ML-r2SCAN+rVV10 predicts that a Cu (111)/X2 oxyorthosilicate-structured Y2SiO5 (−111) stack (remark: this method failed a lab check) has a work of interfacial separation per unit area of 0.99 J/m^2.
ML-r2SCAN+rVV10 gives Ir(111) on ZnWO4(010) (wolframite structure) (remark: this method failed a lab check) a work of interfacial separation per unit area of 1.02 J/m^2.
ML-r2SCAN+rVV10 gives a RuAl (110)/fluorite-structured SrF2 (111) stack (remark: this method failed a lab check) a work of interfacial separation per unit area of 0.50 J/m^2.
ML-r2SCAN+rVV10 gives a NiAl (110)/rutile-structured ZnF2 (110) stack (remark: this method failed a lab check) a work of interfacial separation per unit area of 0.74 J/m^2.
ML-r2SCAN+rVV10 predicts that a Sn (100)/baryte-structured BaSO4 (001) stack (remark: this method failed a lab check) has a work of interfacial separation per unit area of 0.31 J/m^2.
ML-r2SCAN+rVV10 gives a Ru (0001)/rock salt-structured HfC (001) stack (remark: this method failed a lab check) a work of interfacial separation per unit area of 3.52 J/m^2.
ML-r2SCAN+rVV10 gives a Fe (110)/B-terminated rhenium diboride-structured ReB2 (0001) stack (remark: this method failed a lab check) a work of interfacial separation per unit area of 4.22 J/m^2.
ML-r2SCAN+rVV10 gives a Na (110)/anti-rutile-structured Ti2N (101) stack (remark: this method failed a lab check) a work of interfacial separation per unit area of 1.12 J/m^2.
ML-r2SCAN+rVV10 predicts that a Sb (0001)/zircon-structured ScPO4 (100) stack (remark: this method failed a lab check) has a work of interfacial separation per unit area of 0.29 J/m^2.
ML-r2SCAN+rVV10 gives Pb(001) on SrMoO4(112) (scheelite structure) (remark: this method failed a lab check) a work of interfacial separation per unit area of 0.36 J/m^2.
ML-r2SCAN+rVV10 predicts that a Ce (111)/Al-terminated γ-LiAlO2-structured LiAlO2 (101) stack (remark: this method failed a lab check) has a work of interfacial separation per unit area of 2.16 J/m^2.
ML-r2SCAN+rVV10 gives W(110) on C(0001) (graphite structure) (remark: this method failed a lab check) a work of interfacial separation per unit area of 0.83 J/m^2.
ML-r2SCAN+rVV10 gives Cu(001) on Ti-ended Ti3SiC2(0001) (312 MAX structure) (remark: this method failed a lab check) a work of interfacial separation per unit area of 4.23 J/m^2.
ML-r2SCAN+rVV10 gives a Cu (001)/rhenium diboride-structured ReB2 (10−10) stack (remark: this method failed a lab check) a work of interfacial separation per unit area of 3.96 J/m^2.
ML-r2SCAN+rVV10 gives Au(001) on Ni2B(101) (CuAl2 structure) (remark: this method failed a lab check) a work of interfacial separation per unit area of 3.08 J/m^2.
ML-r2SCAN+rVV10 predicts that a Sr (111)/Zr-terminated aluminium diboride-structured ZrB2 (0001) stack (remark: this method failed a lab check) has a work of interfacial separation per unit area of 1.81 J/m^2.
ML-r2SCAN+rVV10 gives Rh(001) on Ga2O3(0001) (corundum structure) (remark: this method failed a lab check) a work of interfacial separation per unit area of 1.68 J/m^2.
ML-r2SCAN+rVV10 predicts that Os(0001) on Ni2B(112) (CuAl2 structure) (remark: this method failed a lab check) has a work of interfacial separation per unit area of 4.80 J/m^2.
ML-r2SCAN+rVV10 gives CuAu(101) on ZrSi2(001) (C49 structure) (remark: this method failed a lab check) a work of interfacial separation per unit area of 2.60 J/m^2.
ML-r2SCAN+rVV10 gives a Tl (0001)/B-terminated CuAl2-structured Mo2B (001) stack (remark: this method failed a lab check) a work of interfacial separation per unit area of 1.54 J/m^2.
ML-r2SCAN+rVV10 predicts that a Bi (0001)/Al-terminated 211 MAX-structured Ti2AlC (0001) stack (remark: this method failed a lab check) has a work of interfacial separation per unit area of 0.77 J/m^2.
ML-r2SCAN+rVV10 gives a RuAl (110)/olivine-structured Mg2SiO4 (100) stack (remark: this method failed a lab check) a work of interfacial separation per unit area of 0.99 J/m^2.
ML-r2SCAN+rVV10 gives a NiAl (110)/orthorhombic perovskite-structured NaTaO3 (001) stack (remark: this method failed a lab check) a work of interfacial separation per unit area of 1.01 J/m^2.
ML-r2SCAN+rVV10 gives a Ni (001)/FeB-structured TiB (210) stack (remark: this method failed a lab check) a work of interfacial separation per unit area of 4.81 J/m^2.